Estimated by a model fitted to DFT

According to ML-HSE, the complex formed by manganese in an interstitial position and vanadium in an interstitial position in Si (silicon) (remark: shallow levels aren't counted) has a (+2/+1) CTL above the VBM of 0.49 eV.
At the ML-HSE06 level, scandium on the hafnium site paired with tungsten in place of one zirconium atom in HfZrO4 (space group Pc) (an ordered alloy) (remark: shallow levels aren't counted) shows a E(+2/+1) − E_VBM of 0.4 eV.